# Approximate values from a learned model for real and hypothetical materials

PdGaGe (Pnma); ML-r2SCAN; mean sound speed: 2.10 km/s
Li2Mg3N6 (Pmma); ML-r2SCAN; mean sound speed: 4.98 km/s
CoYB5O10 (P21/c); ML-r²SCAN+U; mean sound speed: 4.90 km/s
CrMgRaF7 (P21/c); ML-r²SCAN+U; mean sound speed: 2.79 km/s
Sr2Rh4SnGe3 (P-4m2); ML-r2SCAN; mean sound speed: 2.52 km/s
CaLiP (Pnma); ML-r2SCAN; mean sound speed: 4.82 km/s
Nb2CsTlO6 (P2/c); ML-r2SCAN; mean sound speed: 2.11 km/s
Zr4ScTa4Ga3 (P-31m); ML-r2SCAN; mean sound speed: 2.64 km/s
AuIr2SnCa (I-4m2); ML-r2SCAN; mean sound speed: 1.81 km/s
Au8Pd12Zn5Dy5 (F-43m); ML-r2SCAN; mean sound speed: 1.94 km/s
Hf4H10N2O10Mg (C2/c); ML-r²SCAN+rVV10; mean sound speed: 2.98 km/s
Cs2NaMnC6Br6 (P21/c); ML-r2SCAN; mean sound speed: 1.66 km/s
BaSc13S18 (P-1); ML-r²SCAN+U; mean sound speed: 4.02 km/s
MgPtNb2 (Pmmm); ML-r2SCAN; mean sound speed: 2.89 km/s
NiTiB2O6 (R-3); ML-r²SCAN+U; mean sound speed: 5.48 km/s
Mo2La2N5 (P4/mmm); ML-r2SCAN; mean sound speed: 4.22 km/s
LaZr3Co8Pd6Rh2 (R-3m); ML-r2SCAN; mean sound speed: 2.76 km/s
Cu3Rh4Ca (P4/mmm); ML-r2SCAN; mean sound speed: 2.70 km/s
ZnRuLa3 (P-1); ML-r2SCAN; mean sound speed: 1.52 km/s
TlSb3S5 (P21/c); ML-r²SCAN+rVV10; mean sound speed: 1.77 km/s
Ag3PtY2Ge4 (P-4m2); ML-r2SCAN; mean sound speed: 1.86 km/s
SnHgAl6 (P-6m2); ML-r2SCAN; mean sound speed: 2.09 km/s
RuGaAl7Be2Zr (I4mm); ML-r2SCAN; mean sound speed: 5.02 km/s
Ba5OS4 (I4); ML-r²SCAN+rVV10; mean sound speed: 2.64 km/s